Surrogate-model predictions (not simulated directly):

With ML-r²SCAN with HSE06 band edges, we obtain for the H_i defect in Ga2Ba2O5 (space group Ima2) (in the growth that favours it most) (remark: further charges may be stable) a formation energy with Fermi level at valence band top (charge +1) of -1.4 eV.
Calculations on Ce2LiHSe3 (space group R3m) with ML-r²SCAN+U and HSE06 yield a strongest infrared line's intensity of 2059 km/mol.
Calculations on TiY2O5 (space group Pnma) with ML-r²SCAN yield a hole polaron binding of 323 meV.
Calculations on Ag4Al4Mn4Te9O3 (space group P-1) with ML-r²SCAN+rVV10 and PBEsol+U yield a strongest infrared line's intensity of 1435 km/mol.
With ML-r²SCAN with spin–orbit coupling, we obtain for AlCoZnO4 (space group Pnma) a conduction spin splitting coefficient α of 0.000 eV Å.
With ML-r²SCAN+rVV10, we obtain for monoclinic TaAs2(20-1) on a cubic Au(111) substrate a contact potential of -0.1 eV.
Calculations on C10H13IrOS (space group P-1) with ML-r²SCAN+rVV10 yield a hole density of states mass of 8 m_e.
With ML-r²SCAN+rVV10, we obtain for PtSn2CoSe6 (space group P63/mmc) a resistivity times mean free path along worst axis of 65 ×10⁻¹⁶ Ω m².